Surrogate-model predictions

ML-HSE06 predicts that the Fe_i-Li_i associate in tungstenite (tungsten disulfide) in No. 194 has an association energy (> 0 is attractive) for Fe_i⁺¹ + Li_i⁺¹ ⇌ (Fe_i–Li_i)⁺² of -0.37 eV.

surrogate HSE06 predicts that the Sc_Hf-N_i associate in m-hafnia has an association energy (> 0 is attractive) for neutral defects of 2.57 eV.

surrogate HSE06 predicts that the Cl_C-Cl_C associate in 4H-silicon carbide has an association energy (> 0 is attractive) for Cl_C⁰ + Cl_C⁺¹ ⇌ (Cl_C–Cl_C)⁺¹ of 1.04 eV.

ML-estimated HSE06 predicts that the Sc_Zr-Si_Zr associate in monoclinic HZO in No. 7 (an ordered alloy) (remark: shallow levels aren't counted) has a (-2/-1) thermodynamic transition level above the valence band edge of 5.15 eV.

ML-predicted HSE06 gives the B_Si-S_N associate in beta-silicon nitride an association energy (> 0 is attractive) for B_Si⁻¹ + S_N⁺¹ ⇌ (B_Si–S_N)⁰ of 1.85 eV.

ML-HSE06 gives the Y_Al-Zr_Al associate in α-aluminum oxide (remark: shallow levels aren't counted) a (-1/0) thermodynamic transition level above the valence band edge of 6.99 eV.

ML-r2SCAN predicts that Be_i diffusion in zinc blende boron nitride in No. 216 (charge state +2) has a migration barrier of 1.62 eV.

ML-HSE06 gives Pt on Si's site next to Ti on Si's site in diamond cubic Si in Fd-3m (remark: shallow levels aren't counted) a (-1/0) thermodynamic transition level above the valence band edge of 0.9 eV.

surrogate HSE06 predicts that the Mn_Ga-Si_O associate in monoclinic gallium(III) oxide (remark: shallow levels aren't counted) has a (+4/+5) thermodynamic transition level above the valence band edge of 0.68 eV.

estimated HSE06 gives a complex of a H interstitial defect and a vanadium interstitial defect in rutile germania an association energy (> 0 is attractive) for neutral defects of 0.88 eV.

ML-predicted HSE06 gives the Mo_In-Si_In associate in cubic indium(III) oxide (remark: shallow levels aren't counted) a (+3/+4) thermodynamic transition level above the valence band edge of 1.52 eV.

ML-predicted HSE06 predicts that the Ca_In-W_Ga associate in CuAu-I ordered As2GaIn in No. 115 (an ordered alloy) has an association energy (> 0 is attractive) for Ca_In⁻¹ + W_Ga⁺¹ ⇌ (Ca_In–W_Ga)⁰ of 0.29 eV.

ML-estimated r2SCAN predicts that Cr migration by the interstitial mechanism in SiO2 in P3221 (α-quartz, charge +1) has a migration barrier of 0.42 eV.

ML-predicted HSE06 gives the V_Ga-Li_i associate in α-gallium nitride (remark: shallow levels aren't counted) a (0/+1) thermodynamic transition level above the valence band edge of 0.67 eV.

surrogate HSE06 predicts that the Ba_Al-N_i associate in wurtzite aluminum nitride has an association energy (> 0 is attractive) for Fermi energy at the conduction band edge of -0.7 eV.

ML-estimated HSE06 predicts that the Mg_C-K_i associate in cubic carbon in No. 227 has an association energy (> 0 is attractive) for Mg_C⁻¹ + K_i⁺¹ ⇌ (Mg_C–K_i)⁰ of 2.74 eV.